Within ML-r2SCAN, MgGa6Sn2 in P-1 is found to have a resistivity times mean free path along best axis of 11 ×10⁻¹⁶ Ω m².

Within ML-r2SCAN, orthorhombic intermetallic NiPd$_{14}$Pt in Amm2 is found to have a resistivity times mean free path along best axis of 8 ×10⁻¹⁶ Ω m².

Within ML-r2SCAN+rVV10, CuCrSnSe3 in Pmma is found to have a resistivity times mean free path along best axis of 35 ×10⁻¹⁶ Ω m².

Sc2CaCu2 in P4/mbm was studied in ML-r2SCAN, where its resistivity times mean free path along best axis equals 14 ×10⁻¹⁶ Ω m².